Estimates for ideal, clean interfaces

According to ML-predicted r2SCAN+rVV10, an orthorhombic ScSi(010)/orthorhombic RuSb₂(010) junction (remark: this method failed a lab check: work of separation) has an interface separation energy of 1.6 J/m².
According to ML-predicted r2SCAN+rVV10, a cubic VH₂(111)/hexagonal Os(0001) junction has an interface separation energy of 4.15 J/m².
At the ML-predicted r2SCAN+rVV10 level, a cubic Th(111)/cubic Ni(110) junction shows an interface separation energy of 4.24 J/m².
According to ML-predicted r2SCAN+rVV10, Fm-3m Ca(100) on I-4 Zr3Te(100) has an interface separation energy of 1.7 J/m².
According to ML-predicted r2SCAN+rVV10, Pt(111) on TiC(001) (rock salt structure) (remark: this method has passed no lab check, and failed one on pairs that react) has a work of interfacial separation per unit area of 3.23 J/m².
At the ML-predicted r2SCAN+rVV10 level, a rhombohedral KNdS₂(101̄4)/cubic AlSb(100) junction shows an interface separation energy of 0.8 J/m².
According to ML-predicted r2SCAN+rVV10, I4/mmm MoSi2(001) on P213 RuGe(100) (remark: this method failed a lab check: work of separation) has an interface separation energy of 3.73 J/m².
At the ML-predicted r2SCAN+rVV10 level, an orthorhombic Ru₅Si₃(010)/cubic ZrRu(110) junction shows an interface separation energy of 4.28 J/m².
At the ML-predicted r2SCAN+rVV10 level, a rhombohedral CaCN₂(011̄2)/cubic KBr(110) junction shows an interface separation energy of 0.45 J/m².
At the ML-predicted r2SCAN+rVV10 level, a tetragonal ZrAl₃(001)/orthorhombic Ba₃P₄(110) junction (remark: this method failed a lab check: work of separation) shows an interface separation energy of 1.15 J/m².
According to ML-predicted r2SCAN+rVV10, a tetragonal BaTiO₃(100)/tetragonal Ga₂AsP(100) [zincblende (110)] junction has an interface separation energy of 0.72 J/m².
At the ML-predicted r2SCAN+rVV10 level, Cmcm HfSi2(010) on Fm-3m Rb2TeCl6(111) (remark: this method failed a lab check: work of separation) shows an interface separation energy of 1.71 J/m².
At the ML-predicted r2SCAN+rVV10 level, a rhombohedral PdCoO₂(011̄2)/cubic LaZn(111) junction shows an interface separation energy of 2.76 J/m².
At the ML-predicted r2SCAN+rVV10 level, a monoclinic ZrTe₃(001)/cubic ZnFe₂O₄(100) junction (remark: this method failed a lab check: work of separation) shows an interface separation energy of 0.52 J/m².
According to ML-predicted r2SCAN+rVV10, a trigonal Ag₂F(011̄1)/tetragonal In(101) junction has an interface separation energy of 1.33 J/m².
At the ML-predicted r2SCAN+rVV10 level, a tetragonal Hf₃Ge₂(110)/hexagonal Cr₂AlC(0001) junction shows an interface separation energy of 4.64 J/m².
At the ML-predicted r2SCAN+rVV10 level, a cubic Rh(111)/tetragonal Ti₅Se₄(100) junction shows an interface separation energy of 2.41 J/m².
At the ML-predicted r2SCAN+rVV10 level, the Pt(111)–ζ-Fe2N-structured Mo₂C(110) interface (remark: this method has passed no lab check, and failed one on pairs that react) shows a work of interfacial separation per unit area of 4.54 J/m².
At the ML-predicted r2SCAN+rVV10 level, R-3m BaGeF6(10-10) on Pnma Cd2GeAs4(001) shows an interface separation energy of 0.4 J/m².
According to ML-predicted r2SCAN+rVV10, Pnma TiB(101) on Cmcm CaAg(111) has an interface separation energy of 2.31 J/m².
At the ML-predicted r2SCAN+rVV10 level, the Pb(111)–ζ-Fe2N-structured V₂C(111) interface (remark: this method has passed no lab check, and failed one on pairs that react) shows a work of interfacial separation per unit area of 2.05 J/m².
At the ML-predicted r2SCAN+rVV10 level, a trigonal Ni₂In₃(101̄0)/cubic Co(100) junction shows an interface separation energy of 2.88 J/m².
According to ML-predicted r2SCAN+rVV10, Sr(001) on PdSi(111) (MnP structure) (remark: this method has passed no lab check, and failed one on pairs that react) has a work of interfacial separation per unit area of 2.03 J/m².
According to ML-predicted r2SCAN+rVV10, a tetragonal ZrS(001)/hexagonal WC(101̄0) junction has an interface separation energy of 2.85 J/m².
According to ML-predicted r2SCAN+rVV10, a tetragonal Cu₂CdGeTe₄(110)/orthorhombic Sr₂GeSe₄(010) junction has an interface separation energy of 0.62 J/m².
At the ML-predicted r2SCAN+rVV10 level, a trigonal MgO₂H₂(0001)/tetragonal ZnF₂(101) junction shows an interface separation energy of 0.42 J/m².
According to ML-predicted r2SCAN+rVV10, a cubic NbN(100)/trigonal B₂O₃(011̄1) junction (remark: this method failed a lab check: work of separation) has an interface separation energy of 0.57 J/m².
At the ML-predicted r2SCAN+rVV10 level, a hexagonal Hf₅Si₃(101̄0)/orthorhombic CoGe₂(201) junction shows an interface separation energy of 3.7 J/m².
According to ML-predicted r2SCAN+rVV10, Fm-3m Ag(110) on Pm-3m TiRu(111) has an interface separation energy of 2.94 J/m².
According to ML-predicted r2SCAN+rVV10, a cubic NiSi₂(111)/rhombohedral CaCO₃(0001) junction (remark: this method failed a lab check: work of separation) has an interface separation energy of 0.63 J/m².
At the ML-predicted r2SCAN+rVV10 level, a tetragonal PrOBr(001)/cubic CaSe(100) junction shows an interface separation energy of 0.53 J/m².
At the ML-predicted r2SCAN+rVV10 level, a rhombohedral PdCoO₂(0001)/orthorhombic Cu₂GeTe₃(101) junction shows an interface separation energy of 2.8 J/m².